At the ML-r2SCAN+rVV10, averaged at 300 K level, Mg2(OH)2BrF (space group Pmc2_1) shows a ⟨mh*⟩ of 2.09 m₀.
At the ML-r2SCAN+U level, AgCdNiF6 (space group P-31c) shows a formation energy of -1.96 eV/atom.